| Formula | Symmetry | Method | High-frequency dielectric constant ε_∞ |
|---|---|---|---|
| Al6MgO10 | Cm, No. 8 | ML-r2SCAN meta-GGA | 2.93 |
| Ti3Bi2PIr3 | F-43m | ML-HSE06 hybrid DFT | 18.4 |